Q: What does ML-r²SCAN+rVV10 give for MnBi2Se4 [C2/m]?
A: The electron effective mass is 0.29 m_e.

Task: estimate the ML-r²SCAN result for Zn2MgSrO4 [I-42m].
Answer: formation energy -2.22 eV/atom